Machine-learning estimates for real and hypothetical materials (not simulated directly).

- orthorhombic Mg2CuAg5 in Pbam, No. 55: ML-r²SCAN ε2^inter(3 eV) 5.47
- rhombohedral MgCu2Zn2 in R-3m, No. 166: ML-r²SCAN ε2^inter(3 eV) 15.4
- monoclinic Mg3PtZn in C2/m, No. 12: ML-r²SCAN ε2^inter(3 eV) 8.1
- LaAl in P2/m: ML-r²SCAN ε2^inter(3 eV) 12.4
- orthorhombic MnCu3Ag in Cmcm, No. 63: ML-r²SCAN ε2^inter(3 eV) 10.2
- hexagonal K7Rb7Ir10 in P-6m2, No. 187: ML-r²SCAN ε2^inter(3 eV) 6.34
- monoclinic Sn3Zn2Ga4 in C2/m, No. 12: ML-r²SCAN ε2^inter(3 eV) 9.7
- orthorhombic Sc3CoRu2 in Cmmm, No. 65: ML-r²SCAN ε2^inter(3 eV) 14.0
- orthorhombic Co2PdO3 in Cmmm, No. 65: ML-r²SCAN ε2^inter(3 eV) 6.37
- orthorhombic Sc9Te2 in Cmc2_1, No. 36: ML-r²SCAN ε2^inter(3 eV) 9.7
- cubic Ni9Ga7Sb8 in Fm-3m, No. 225: ML-r²SCAN ε2^inter(3 eV) 17.7
- CaRuRhSi2 in P63/mmc: ML-r²SCAN ε2^inter(3 eV) 9.8
- orthorhombic Ti3Pt3Si7 in Amm2, No. 38: ML-r²SCAN ε2^inter(3 eV) 17.2
- tetragonal La6ZnB in I4/mmm, No. 139: ML-r²SCAN ε2^inter(3 eV) 9.3
- Ca6TaO8 in Fm-3m: ML-r²SCAN ε2^inter(3 eV) 0.176
- Ce4C2Cl5 in I-42d: ML-r2SCAN+rVV10 ε2^inter(3 eV) 3.69